Estimates for ideal, clean interfaces

[ML-r²SCAN+rVV10] hexagonal WC(10-10) covered by cubic Yb(100): work per unit area to separate the interface into two free surfaces = 2.89 J/m²
[ML-r²SCAN+rVV10] tetragonal PdHg(101) covered by cubic Co2MnSi(111): work per unit area to separate the interface into two free surfaces = 2.85 J/m²
[ML-r²SCAN+rVV10] C2/c NdNbO4(22-1) on R-3m Th3N4(0001): work per unit area to separate the interface into two free surfaces = 1.86 J/m²
[ML-r²SCAN+rVV10] orthorhombic Bi2SiO5(100) covered by cubic SrPd2(100) (remark: this method failed a lab check: work of separation): work per unit area to separate the interface into two free surfaces = 2.49 J/m²